Machine-learning estimates for known or invented materials (not first-principles results)

When LiPrTe2 [Fd-3m] is calculated with ML-hybrid DFT (HSE06), the optical dielectric constant is 7.49.

When Cu2AgPt [P4/nmm] is calculated with ML-DFT (r2SCAN), the estimated band gap Eg is 0.00 eV.

When MgGaCrS4 [Imma] is calculated with ML-hybrid DFT (HSE06), the optical dielectric constant is 6.43.

When MnSb2S4 [C2/m] is calculated with ML-hybrid DFT (HSE06), the optical dielectric constant is 8.4.

When Ni on AlN(10-10) is calculated with ML-DFT (r2SCAN), the specific interfacial energy is 2.74 J/m^2.

When Y2HfAg5AsSeO9 [P1] is calculated with ML-DFT (r2SCAN), the optical dielectric constant is 5.97.

When Al5Cu10Ag3S14 [R3] is calculated with ML-optB86b-vdW, the estimated band gap Eg is 1.04 eV.

When a Pd interstitial in Mg3Al2N4 [C2/c] is calculated with an ML model of the study of a defect (r2SCAN, against HSE06's band edges) (remark: further charges may be stable), the defect formation energy at mid-gap under the most favorable growth conditions is 4.75 eV.